Formula & Theory & Remark & Density [g/cm^3] \\
\hline
a-Zn$_{0.53}$W$_{0.3}$Ga$_{0.09}$Ge$_{0.08}$O$_{1.72}$ & ML-r²SCAN+rVV10 & a learned potential made the glass & 5.77 \\